Values estimated by a neural network.

Within ML-r²SCAN, MoSn2La2K2Cl5O8 (Pnma, #62) (temperature: 300) is found to have a κ_L (avg., isotopically pure, 300 K, r2SCAN-BTE) of 0.9 W m-1 K-1.
An Y-on-Sr substitution in SrTe (Fm-3m, #225) was studied in ML-r²SCAN+rVV10 with HSE06 band edges (remark: further charges may be stable), where its (1+/0) level relative to the valence band maximum equals 2.4 eV.
the Sb2O3(100) (valentinite structure)–Ta(110) interface was studied in ML-r²SCAN+rVV10 (remark: this method failed a lab check), where its separation work equals 1.3 J/m².
A (010)-oriented surface of IrP2 (C2/c, #15) was studied in ML-r²SCAN, where its valence band maximum below the vacuum level equals 5.4 eV.